Neural-network predictions for real and hypothetical materials (not simulated directly).

Calculations on Zr₄CuBi₂ (Cmcm) with ML-r2SCAN yield an interband ε2 at 5 eV of 11.6.
Calculations on Zr₂Co₃Ru (P6₃/mmc) with ML-r2SCAN yield an interband ε2 at 5 eV of 9.8.
With ML-r2SCAN, we obtain for Ca₂Pd₆Sn (Fm3̄m) an interband ε2 at 5 eV of 4.84.
Calculations on Ba8Ga21Fe4Cu4Bi3 (R-3) with ML-r2SCAN yield an interband ε2 at 5 eV of 5.99.
Calculations on AlNi2AgSn2Pd2 (R3m) with ML-r2SCAN yield an interband ε2 at 5 eV of 7.71.
Calculations on Hf₆CuIn (Pm3̄) with ML-r2SCAN yield an interband ε2 at 5 eV of 7.17.
Calculations on SrPt₃MgB (P6/mmm) with ML-r2SCAN yield an interband ε2 at 5 eV of 4.94.
Calculations on Ru₇MnP₂ (I4/mmm) with ML-r2SCAN yield an interband ε2 at 5 eV of 9.0.
Calculations on Hf₂Ir₃Cu₂ (C2/m) with ML-r2SCAN yield an interband ε2 at 5 eV of 12.7.
With ML-r2SCAN, we obtain for Ni₃Pd₃Si₂As (P6̄2m) an interband ε2 at 5 eV of 8.04.
Calculations on ScIrAgGe₂ (I4̄m2) with ML-r2SCAN yield an interband ε2 at 5 eV of 8.9.
Calculations on Pd₃Ir₂Pt₄ (C2/m) with ML-r2SCAN yield an interband ε2 at 5 eV of 4.39.